Neural-network predictions for materials that may not exist (not first-principles results)

We ran ML-r2SCAN+rVV10 on InMg2Te5Y (010) in #36 (from the bulk band edges) and found that its ionization potential (IP) is 5.88 eV.

We ran ML-HSE06 on the (001) surface of MgGa2F6 in C2/c (from the bulk band edges) and found that its ionization potential (IP) is 8.40 eV.

We ran ML-HSE06 on AsO11SeUV (010) in #2 (from the bulk band edges) and found that its ionization potential (IP) is 9.54 eV.

We ran ML-HSE06 on F6MnPt (01-12) in #148 (from the bulk band edges) and found that its ionization potential (IP) is 8.97 eV.

We ran ML-r2SCAN+U on FeO4Ta (1-10) in #2 (from the bulk band edges) and found that its ionization potential (IP) is 7.59 eV.

When ordered In0.75Ga0.25P (100) in #215 (from the bulk band edges) is calculated with ML-r2SCAN, the ionization potential (IP) is 4.97 eV.

We ran ML-HSE06 on O8PdPtS2 (10-4) in #14 (from the bulk band edges) and found that its ionization potential (IP) is 8.08 eV.

When C10H18Cu2N4O10 (010) in #2 (from the bulk band edges) is calculated with ML-HSE06, the ionization potential (IP) is 6.56 eV.

When CaO6SrZr2 (011) in #26 (from the bulk band edges) is calculated with ML-HSE06, the ionization potential (IP) is 6.47 eV.

When the (10-10) surface of BiGaO3 in P63cm (from the bulk band edges) is calculated with ML-HSE06, the ionization potential (IP) is 6.13 eV.

We ran ML-HSE06 on IrO12Y6 (11-20) in #148 (from the bulk band edges) and found that its ionization potential (IP) is 4.91 eV.

When HfOS (210) in #198 (from the bulk band edges) is calculated with ML-r2SCAN, the ionization potential (IP) is 6.84 eV.